ML estimates for possibly hypothetical materials (not calculations):

AgNb₄S₈ in #160; ML-HSE; predicted band gap: 0.0 eV
RbNaSe₂O₅ in #33; ML-HSE; predicted band gap: 5.0 eV
Y₅ZrN₄ in #12; ML-HSE; predicted band gap: 0.0 eV
TlCd₂GaSe₄ in #121; ML-GW (G0W0@r2SCAN); predicted band gap: 2.2 eV
CsWNSe₂ in #57; ML-DD-r2SCANH with spin-orbit coupling; predicted band gap: 2.1 eV
Ge₂SeO in #2; ML-HSE; predicted band gap: 1.5 eV
NdPtAs in #194; ML-HSE (remark: 4f levels left out); predicted band gap: 0.0 eV
AuMo₅S₈ in #216; ML-HSE; predicted band gap: 0.0 eV
Sc₂CO in #166; ML-HSE; predicted band gap: 0.2 eV
CaSnO₃ in #167; ML-HSE; predicted band gap: 4.1 eV
CsHg₃F₉ in #191; ML-HSE; predicted band gap: 0.0 eV
Fr2Gd3Te3H5 in P-6m2; ML-HSE; predicted band gap: 2.2 eV
Ge₂P₂S₆ in #7; ML-HSE; predicted band gap: 2.9 eV
K₂SrCdSb₂ in #26; ML-HSE; predicted band gap: 0.8 eV
Gd₂InSbO₇ in #4; ML-HSE; predicted band gap: 4.2 eV
AmCl₃·6H₂O in #13; ML-HSE; predicted band gap: 3.6 eV